Values estimated by a neural network for real and hypothetical materials (not calculations)

We ran ML-HSE on Ge3SeS2 (Immm) and found that its estimated band gap is 0.10 eV.
We ran ML-DD-RSH-CAM with spin-orbit coupling on orthorhombic NaAsGeS4 (Pnma, orthorhombic) and found that its estimated band gap is 3.56 eV.
When orthorhombic ReBr2F2 (Cmmm, orthorhombic) is calculated with ML-HSE, the estimated band gap is 1.99 eV.
We ran ML-HSE on triclinic CeAgH2Br8 (P-1, triclinic) and found that its estimated band gap is 0.94 eV.
We ran ML-HSE on hexagonal CsPrTe2 (P63/mmc, hexagonal) (remark: 4f levels left out) and found that its estimated band gap is 1.91 eV.
We ran ML-HSE on Al2CdPH (P21/m) and found that its estimated band gap is 0.49 eV.
When tetragonal ScTa6AlFeCl21 (I4mm, tetragonal) is calculated with ML-HSE, the estimated band gap is 1.24 eV.
We ran ML-PBE0 on Bi3Al5S12 (Ia-3d) and found that its estimated band gap is 3.47 eV.
We ran ML-evGW0 on LiMg2Al2PTe4 (C2) and found that its estimated band gap is 3.69 eV.
We ran ML-HSE on monoclinic silver nitrite (AgNO2) (C2, monoclinic) and found that its estimated band gap is 2.89 eV.
We ran ML-HSE on monoclinic Te8O (C2/m, monoclinic) and found that its estimated band gap is 0.11 eV.
When Li3NbO4 (I-42m) is calculated with ML-HSE, the estimated band gap is 6.54 eV.
We ran ML-GW (G₀W₀@r2SCAN) on triclinic LuScTl2O6 (P1, triclinic) and found that its estimated band gap is 2.33 eV.
We ran ML-HSE on SiSF2 (I4/mmm) and found that its estimated band gap is 5.37 eV.
We ran ML-HSE on CrInCl3F15 (P63/mcm) and found that its estimated band gap is 3.22 eV.
We ran ML-HSE on NbMnIrGa (F-43m) and found that its estimated band gap is 0.00 eV.
We ran ML-DD-RSH-CAM with spin-orbit coupling on Rb4PdAs2S8 (P-1) and found that its estimated band gap is 3.95 eV.
We ran ML-HSE on cubic BaPd3Hf4O12 (Im-3, cubic) and found that its estimated band gap is 2.94 eV.
When trigonal Zn2Al2Po5 (P-3m1, trigonal) is calculated with ML-HSE, the estimated band gap is 0.00 eV.
When orthorhombic AcBiThO6 (Imm2, orthorhombic) is calculated with ML-HSE, the estimated band gap is 2.56 eV.
We ran ML-HSE on YGaGe2O7 (P21/c) and found that its estimated band gap is 5.09 eV.
When orthorhombic MgLa2Te4 (Pbam, orthorhombic) is calculated with ML-HSE, the estimated band gap is 1.24 eV.
We ran ML-GW (G₀W₀@r2SCAN) on rhombohedral ordered Cd0.125Zn0.875NiO2 (R-3m, rhombohedral) and found that its estimated band gap is 2.63 eV.
When MnPtMoO6 (P-31c) is calculated with ML-HSE, the estimated band gap is 1.77 eV.